Estimated by a model fitted to DFT

compound & functional & interfacial work of separation [J m-2] \\
\hline
hexagonal Ti2InN (0001) deposited on tetragonal FePd (001) & ML-predicted r2SCAN+rVV10 & 4.64 \\
Fm-3m KH(100) on Pa-3 SrN2O6(100) & ML-predicted r2SCAN+rVV10 & 0.29 \\